ML estimates for known or invented materials

With ML-DFT-r2SCAN, we obtain for Y3Rh4Sb3 (Imm2) a bulk modulus of 119 GPa.
With ML-DFT-r2SCAN, we obtain for K5PdO2I (P4/mmm) a bulk modulus of 22 GPa.